crystalline Zr₃Mg in contact with zirconia was studied in ML-r2SCAN (remark: a learned potential made the glass), where its unrelaxed work of separation equals 3.91 J/m².
Within ML-r2SCAN, Ti₃Be in contact with hafnium oxide, with 2 interfacial O atoms per nm² (remark: a learned potential made the glass) is found to have a unrelaxed work of separation of 4.02 J/m².
Within ML-r2SCAN, crystalline Ca₃Pd in contact with zirconia (remark: a learned potential made the glass) is found to have a unrelaxed work of separation of 3.31 J/m².
crystalline CuNbN₂ in contact with zirconia was studied in ML-r2SCAN (remark: a learned potential made the glass), where its unrelaxed work of separation equals 1.84 J/m².
Within ML-r2SCAN, Si₃Zr in contact with silica (remark: a learned potential made the glass) is found to have a unrelaxed work of separation of 0.66 J/m².
HfRu in contact with alumina, with 7 interfacial O atoms per nm² was studied in ML-r2SCAN (remark: a learned potential made the glass), where its unrelaxed work of separation equals 3.11 J/m².
Os₃Nb in contact with hafnium oxide was studied in ML-r2SCAN (remark: a learned potential made the glass), where its unrelaxed work of separation equals 2.84 J/m².
largely disordered Mo₃Ca in contact with zirconia was studied in ML-r2SCAN (remark: a learned potential made the glass), where its unrelaxed work of separation equals 3.93 J/m².
crystalline MoScN₂ in contact with zirconia was studied in ML-r2SCAN (remark: a learned potential made the glass), where its unrelaxed work of separation equals 2.20 J/m².
Pt₃Ta in contact with alumina was studied in ML-r2SCAN (remark: a learned potential made the glass), where its unrelaxed work of separation equals 1.69 J/m².
crystalline platinum carbide in contact with hafnium oxide was studied in ML-r2SCAN (remark: a learned potential made the glass), where its unrelaxed work of separation equals 1.87 J/m².
Within ML-r2SCAN, Pt₃Pd in contact with zirconia (remark: a learned potential made the glass) is found to have a unrelaxed work of separation of 1.42 J/m².